Estimated by a model fitted to DFT

Q: What does surrogate r2SCAN give for Nb migration by the vacancy mechanism in Al2O3 (C2/m) (θ-phase, on Al's site, paired with a vacancy of Al, charge -2)?
A: The migration barrier is 2.72 eV.

Task: estimate the ML-r2SCAN result for N(C) diffusing via V(C) [-3] in SiC (4H).
Answer: migration barrier 4.03 eV

Q: What does estimated HSE06 give for Ta on Hf's site next to Te on O's site in HfO2 (Pca21) (remark: shallow levels aren't counted)?
A: The E(+7/+5) − E_VBM is 0.59 eV.

Q: What does ML-estimated HSE06 give for the Cu_Ga-Li_Ga pair in zinc-blende GaAs (F-43m)?
A: The binding energy of the complex formed via Cu_Ga(-1) + Li_Ga(-1) → Cu_Ga–Li_Ga(-2) is 0.13 eV.

Task: estimate the ML-estimated HSE06 result for a nickel interstitial beside tungsten replacing a gallium atom in β-Ga2O3.
Answer: binding energy, neutral complex from neutral partners 0.4 eV

Task: estimate the ML-estimated HSE06 result for a complex of an In_Zr substitution and a H interstitial in HfZrO4 (Pc) (an ordered alloy).
Answer: pair binding energy at total charge -2 0.05 eV

Task: estimate the surrogate HSE06 result for silver substituting for zirconium paired with a nitrogen atom occupying an oxygen site in monoclinic ZrO2.
Answer: binding energy evaluated at mid-gap -0.19 eV

Q: What does ML-estimated HSE06 give for a nearest-neighbor pair of a Si atom at an interstitial site and interstitial Fe in silicon?
A: The binding energy of the +2 complex is 0.79 eV.